Surrogate-model predictions

Crystal; Symmetry; Case; Functional; Remark; Result
HfO2; Pca21; C on O's site next to Nb on Hf's site; surrogate hybrid DFT (HSE06); shallow levels aren't counted; transition level below conduction band (-1/-2) 1.25 eV
cubic yttrium(III) oxide; Ia-3; C–Zr complex (C_O–Zr_Y); ML-estimated hybrid DFT (HSE06); shallow levels aren't counted; transition level below conduction band (+7/+5) 3.78 eV
α-quartz SiO2; P3221; interstitial Fe next to interstitial O; estimated hybrid DFT (HSE06); shallow levels aren't counted; transition level below conduction band (0/-1) 3.11 eV
monoclinic zirconium oxide; -; Te–C complex (Te_O–C_i); surrogate hybrid DFT (HSE06); shallow levels aren't counted; transition level below conduction band (+8/+6) 4.73 eV
bixbyite In2O3; Ia-3; Ca on In's site next to N on O's site; ML-predicted hybrid DFT (HSE06); shallow levels aren't counted; transition level below conduction band (+1/-1) 0.36 eV
beta-silicon nitride; -; C–Y complex (C_Si–Y_Si); estimated hybrid DFT (HSE06); shallow levels aren't counted; transition level below conduction band (-2/-3) 1.06 eV
hexagonal boron nitride; -; Mn–W complex (Mn_B–W_B); surrogate hybrid DFT (HSE06); shallow levels aren't counted; transition level below conduction band (0/-1) 1.24 eV
4H-silicon carbide; -; Ge–H complex (Ge_Si–H_i); surrogate hybrid DFT (HSE06); shallow levels aren't counted; transition level below conduction band (+1/-1) 1.29 eV
hexagonal gallium(III) nitride; -; C–Mn complex (C_N–Mn_i); estimated hybrid DFT (HSE06); shallow levels aren't counted; transition level below conduction band (+1/0) 0.93 eV
hexagonal germanium oxide; -; S–vacancy complex (S_O–V_Ge); ML-predicted hybrid DFT (HSE06); shallow levels aren't counted; transition level below conduction band (0/-2) 1.19 eV
zinc-blende GaAs; F-43m; Li on Ga's site next to interstitial O; estimated hybrid DFT (HSE06); shallow levels aren't counted; transition level below conduction band (0/-1) 1 eV
hafnium orthosilicate (HfSiO4); I4_1/amd; Zr–Hf complex (Zr_Hf–Hf_i); ML-estimated hybrid DFT (HSE06); shallow levels aren't counted; transition level below conduction band (0/-1) 1.17 eV